Surrogate-model predictions for real and hypothetical materials (not calculations).

formula & symmetry & theory & Q_LSP (−ε′/ε″) at 633 nm \\
\hline
tetragonal PdNi6CuCo2Zr2 & No. 139 & ML-DFT (r2SCAN) & 0.2 \\